amorphous Si78Ge14Pb8 oxide / ML-r²SCAN (remark: a learned potential made the glass) / static dielectric constant ε0 4.8
ordered Mo₀.₂₅W₀.₇₅N (Pm3̄m) / ML-r²SCAN / heat of formation 0.0 eV/atom